Estimates for ideal, clean interfaces

* Mo3Te4 (11-20) (R-3)/YGe (001) (Cmcm) interface: ML-r²SCAN+rVV10 work of separation 0.99 J/m²
* P-3m1 Tm2O2S(01-11) on R-3m B6O(01-12): ML-r²SCAN+rVV10 work of separation 2.27 J/m²
* SnO2 (100) (P4_2/mnm)/GaP (110) (F-43m) interface: ML-r²SCAN+rVV10 work of separation 1.31 J/m²
* Zr2InN (0001) (P6_3/mmc)/Cs2TeBr6 (111) (Fm-3m) interface: ML-r²SCAN+rVV10 (remark: this method failed a lab check: work of separation) work of separation 2.04 J/m²
* VH2 (110) (Fm-3m)/Ni3Ge (100) (Pm-3m) interface: ML-r²SCAN+rVV10 work of separation 3.96 J/m²
* W5Si3 (101) (I4/mcm)/BaNiO3 (10-10) (P6_3/mmc) interface: ML-r²SCAN+rVV10 (remark: this method failed a lab check: work of separation) work of separation 2.99 J/m²
* Fm-3m TbTe(100) on Fm-3m PbS(100): ML-r²SCAN+rVV10 (remark: this method failed a lab check: work of separation) work of separation 1 J/m²
* Pmmn CrSBr(001) on R-3c InBO3(10-11): ML-r²SCAN+rVV10 work of separation 0.26 J/m²
* PdTe2 (0001) (P-3m1)/Ta2Se3 (10-1) (P2_1/m) interface: ML-r²SCAN+rVV10 work of separation 0.41 J/m²
* Nb3B4 (001) (Immm)/RbAlF4 (100) (P4/mbm) interface: ML-r²SCAN+rVV10 (remark: this method failed a lab check: work of separation) work of separation 0.65 J/m²
* Na3Sb (10-10) (P6_3/mmc)/ThSiO4 (110) (I4_1/amd) interface: ML-r²SCAN+rVV10 work of separation 0.64 J/m²
* YB12 (110) (Fm-3m)/NaO (10-10) (P-62m) interface: ML-r²SCAN+rVV10 (remark: this method failed a lab check: work of separation) work of separation 3.27 J/m²
* P4/mmm TiAl(110) on C2/m Sr2Ru3O10(10-1): ML-r²SCAN+rVV10 work of separation 5.51 J/m²
* NdB6 (111) (Pm-3m)/TbPO4 (110) (I4_1/amd) interface: ML-r²SCAN+rVV10 (remark: this method failed a lab check: work of separation) work of separation 1.25 J/m²
* ThRh3 (100) (Pm-3m)/RuS2 (100) (Pa-3) interface: ML-r²SCAN+rVV10 (remark: this method failed a lab check: work of separation) work of separation 3.06 J/m²
* TiAl (001) (P4/mmm)/SnTe (100) (Fm-3m) interface: ML-r²SCAN+rVV10 (remark: this method failed a lab check: work of separation) work of separation 3.16 J/m²
* NiSb2 (010) (Pnnm)/W (100) (Pm-3n) interface: ML-r²SCAN+rVV10 work of separation 3.15 J/m²
* Sc2Te3 (001) (Fddd)/BaZrO3 (110) (Pm-3m) interface: ML-r²SCAN+rVV10 work of separation 1.48 J/m²
* Ni3N (10-11) (P6_322)/Ni (111) (Fm-3m) interface: ML-r²SCAN+rVV10 work of separation 3.85 J/m²
* P6/mmm LaGa2(10-11) on Im-3m Mo(110): ML-r²SCAN+rVV10 work of separation 3.12 J/m²
* Co2MnAl (111) (Fm-3m)/Mo3Si (100) (Pm-3n) interface: ML-r²SCAN+rVV10 work of separation 4.86 J/m²
* Nb5Ge3 (211) (I4/mcm)/BaSe3 (100) (P-42_1m) interface: ML-r²SCAN+rVV10 (remark: this method failed a lab check: work of separation) work of separation 2.41 J/m²
* Bi (0001) (R-3m)/Mo2C (010) (Pbcn) interface: ML-r²SCAN+rVV10 work of separation 1.65 J/m²
* TiAl (101)/α-MoB-type WB (110) stack: ML-r²SCAN+rVV10 (remark: this method has passed no lab check, and failed one on pairs that react) work of separation 3.81 J/m²